Output of a DFT surrogate for materials that may not exist.

crystal; space group; case; method; remark; result
AgAsS; Pnma; neutral vacancy on the S sublattice, sulfur chemical potential at its upper limit; ML-r2SCAN meta-GGA; -; formation energy 1.15 eV
Y14H3O14F11; R3; -; ML-r2SCAN meta-GGA; -; formation energy -3.71 eV/atom
VRu5Ga4; P4/mmm; -; ML-r2SCAN meta-GGA; -; estimated band gap 0.00 eV
In4Sc3Ru3Al2; P-6m2; -; ML-r2SCAN meta-GGA; -; bulk modulus 111 GPa
KPbVO5; C2/c; at 300 K; ML-r2SCAN meta-GGA; -; isotopically pure lattice thermal conductivity 1.56 W/(m K)
Rb4Zn35Te8Se29; P1; -; ML-r2SCAN+rVV10; -; formation energy -0.77 eV/atom
amorphous Nb48Ba34Al18 oxide; -; -; ML-r2SCAN+rVV10; a learned potential made the glass; Young's modulus 57 GPa
CsNiPd14BS2; P1; -; ML-r2SCAN meta-GGA; -; estimated band gap 0.00 eV
diamond(111)/TiPt3 interface; -; -; ML-r2SCAN with HSE06 band edges; this method failed a lab check; electron barrier 4.22 eV
YSn12Ge5Pd2; P-43m; -; ML-DFT (PBEsol); -; formation energy -0.10 eV/atom
amorphous Mo64Mg36 oxynitride with 32% N; -; -; ML-r2SCAN+rVV10; a learned potential made the glass; density 4.99 g/cm³
melt-quenched amorphous Sn0.84Te0.16O2; -; -; ML-r2SCAN+rVV10; a learned potential made the glass; formation energy -1.66 eV/atom